Estimates for ideal, clean interfaces

Q: What does ML-estimated r²SCAN+rVV10 give for tetragonal Hf5Te4 (110)/cubic MgIn2S4 (100) (remark: this method failed a lab check: work of separation)?
A: The work of separation is 1 J/m^2.

Task: estimate the ML-estimated r²SCAN+rVV10 result for cubic YIr2 (110)/cubic NdMg2 (111).
Answer: work of separation 3.51 J/m^2

Task: estimate the ML-estimated r²SCAN+rVV10 result for cubic LiGa (110)/cubic LaAlO3 (110) (remark: this method failed a lab check: work of separation).
Answer: work of separation 1.25 J/m^2

Q: What does ML-estimated r²SCAN+rVV10 give for cubic LaS (100)/cubic KZnF3 (100) (remark: this method failed a lab check: work of separation)?
A: The work of separation is 1.29 J/m^2.

Q: What does ML-estimated r²SCAN+rVV10 give for Tl(0001) on LaAlO3(10−10) (rhombohedral perovskite structure) (remark: this method failed a lab check: a work of adhesion's change between two substrates)?
A: The work of separation is 0.52 J/m^2.

Task: estimate the ML-estimated r²SCAN+rVV10 result for cubic LaMg3 (110)/tetragonal CoSn2 (101).
Answer: work of separation 2.03 J/m^2

Task: estimate the ML-estimated r²SCAN+rVV10 result for cubic YAg (111)/monoclinic HgCdO2 (11-1) (remark: this method failed a lab check: work of separation).
Answer: work of separation 3.22 J/m^2

Q: What does ML-estimated r²SCAN+rVV10 give for cubic LuMg (100)/cubic C (100) (remark: this method failed a lab check: work of separation)?
A: The work of separation is 5.27 J/m^2.

Task: estimate the ML-estimated r²SCAN+rVV10 result for orthorhombic CrB (111)/tetragonal IrO2 (110).
Answer: work of separation 2.75 J/m^2

Q: What does ML-estimated r²SCAN+rVV10 give for orthorhombic Ni3B (010)/cubic Ni (100)?
A: The work of separation is 4.42 J/m^2.

Q: What does ML-estimated r²SCAN+rVV10 give for hexagonal La10Si8O3 (10-10)/monoclinic ScTaO4 (010) (remark: this method failed a lab check: work of separation)?
A: The work of separation is 1.02 J/m^2.

Task: estimate the ML-estimated r²SCAN+rVV10 result for cubic Pd (100)/rhombohedral CuRhO2 (10-14) (remark: this method failed a lab check: work of separation).
Answer: work of separation 2.18 J/m^2

Q: What does ML-estimated r²SCAN+rVV10 give for P63/mmc Ti(0001) on Pm-3n V3Sb(111)?
A: The work of separation is 4.29 J/m^2.

Q: What does ML-estimated r²SCAN+rVV10 give for trigonal MgO2H2 (0001)/monoclinic La2Si2O7 (011)?
A: The work of separation is 0.81 J/m^2.

Task: estimate the ML-estimated r²SCAN+rVV10 result for orthorhombic PtGe2 (110)/cubic GeTe (111) (remark: this method failed a lab check: work of separation).
Answer: work of separation 0.7 J/m^2

Task: estimate the ML-estimated r²SCAN+rVV10 result for cubic K2PdCl6 (111)/rhombohedral Ba2NF (01-12).
Answer: work of separation 1.05 J/m^2

Task: estimate the ML-estimated r²SCAN+rVV10 result for cubic ScRh3 (100)/hexagonal Dy (10-10).
Answer: work of separation 4.22 J/m^2

Q: What does ML-estimated r²SCAN+rVV10 give for cubic ThTe (111)/orthorhombic ScSi (010)?
A: The work of separation is 1.65 J/m^2.

Task: estimate the ML-estimated r²SCAN+rVV10 result for cubic NbN (100)/tetragonal HgCdTe2 (100) [zincblende (110)] (remark: this method failed a lab check: work of separation).
Answer: work of separation 0.94 J/m^2

Task: estimate the ML-estimated r²SCAN+rVV10 result for hexagonal Be (0001)/hexagonal C (0001).
Answer: work of separation 0.43 J/m^2

Q: What does ML-estimated r²SCAN+rVV10 give for rhombohedral AlF3 (01-12)/tetragonal BaHCl (001)?
A: The work of separation is 0.36 J/m^2.

Q: What does ML-estimated r²SCAN+rVV10 give for W (111) (Im-3m)/trigonal BaMg2As2 (0001) (remark: this method failed a lab check: work of separation)?
A: The work of separation is 2.82 J/m^2.

Q: What does ML-estimated r²SCAN+rVV10 give for monoclinic CuAl (001)/cubic LaMg (100)?
A: The work of separation is 2.73 J/m^2.

Q: What does ML-estimated r²SCAN+rVV10 give for P63/mmc ZrNi3(10-11) on P63/mmc Ti2AlC(0001)?
A: The work of separation is 5.09 J/m^2.

Q: What does ML-estimated r²SCAN+rVV10 give for cubic Ag (111)/hexagonal Y5Ge3 (0001)?
A: The work of separation is 1.93 J/m^2.

Q: What does ML-estimated r²SCAN+rVV10 give for hexagonal Zr3Al3C5 (0001)/tetragonal AgInSe2 (103) (remark: this method failed a lab check: work of separation)?
A: The work of separation is 1.74 J/m^2.

Q: What does ML-estimated r²SCAN+rVV10 give for orthorhombic TaIrTe4 (001)/tetragonal PbTiO3 (100) (remark: this method failed a lab check: work of separation)?
A: The work of separation is 0.41 J/m^2.

Q: What does ML-estimated r²SCAN+rVV10 give for tetragonal MnIr (110)/rhombohedral RbHoS2 (10-14) (remark: this method failed a lab check: work of separation)?
A: The work of separation is 1.59 J/m^2.

Q: What does ML-estimated r²SCAN+rVV10 give for cubic K (100)/tetragonal K2MgH4 (001) (remark: this method failed a lab check: work of separation)?
A: The work of separation is 0.17 J/m^2.

Task: estimate the ML-estimated r²SCAN+rVV10 result for tetragonal ZnGa2Te4 (100)/rhombohedral BaTiO3 (11-20).
Answer: work of separation 0.24 J/m^2

Task: estimate the ML-estimated r²SCAN+rVV10 result for cubic TaN (100)/orthorhombic LaRh (001).
Answer: work of separation 1.8 J/m^2

Task: estimate the ML-estimated r²SCAN+rVV10 result for Pm-3m MgAu(110) on P3121 BeF2(10-11) (remark: this method failed a lab check: work of separation).
Answer: work of separation 0.68 J/m^2